Surrogate-model predictions for possibly hypothetical materials.

Q: What does ML-r²SCAN+rVV10 give for melt-quenched amorphous 76SnO₂-15MgO-9ZnO (mol%) (remark: a learned potential made the glass)?
A: The formation energy is -1.87 eV/atom.

Task: estimate the ML-HSE06 result for the (101̄0) surface of MgSe (magnesium selenide) (P6₃mc) (from the bulk band edges).
Answer: VBM depth below vacuum 6.95 eV